Estimated by a model fitted to DFT

Compound; Symmetry; System; Functional; Remark; Result
wurtzite GaN; P63mc; complex of a C_N substitution and calcium replacing a gallium atom; ML-HSE06; shallow levels aren't counted; 0/-1 charge-state transition energy above the VBM 0.84 eV
zinc-blende InP; -; nearest-neighbor pair of Ga substituting for P and Be replacing an In atom; ML-estimated HSE06; shallow levels aren't counted; transition level for +3/+1 relative to the VBM 0.41 eV
zinc-blende ZnS; -; nearest-neighbour configuration of one Be atom in an interstitial position and an extra K atom between lattice sites; ML-predicted HSE06; -; binding energy with pair and constituents neutral 0.58 eV
bixbyite In2O3; -; Re substituting for In paired with one Mg atom in place of a host In atom at nearest-neighbour distance; ML-predicted HSE06; shallow levels aren't counted; thermodynamic +2/+1 level above the valence band 2.27 eV
α-Al2O3; -; Si at a site normally held by O directly beside an extra Li atom between lattice sites; estimated HSE06; shallow levels aren't counted; transition level above valence band (0/-1) 4.68 eV
β-Si3N4; -; extra, interstitial beryllium atom beside substitutional carbon on the silicon sublattice; ML-HSE06; -; neutral binding energy 3.46 eV
diamond; -; N_i defect as a nearest neighbour of an extra N atom between lattice sites; estimated HSE06; shallow levels aren't counted; transition level above valence band (0/-2) 4.82 eV
rhombohedral LaAlO3; -; In at a La site beside Cl on the O site; surrogate HSE06; shallow levels aren't counted; E_C − ε(+3/+1) 5.25 eV